Output of a DFT surrogate (not simulated directly).

Crystal & Symmetry & Functional & Reflectance (450 nm) [%] \\
\hline
Al4P12Ir4Pd3 & Cmmm & ML-DFT (r2SCAN) & 44 \\
rhombohedral In$_{32}$Pd$_{32}$Sc$_{7}$Y & R$\bar{3}$m, no. 166 & ML-DFT (r2SCAN) & 51 \\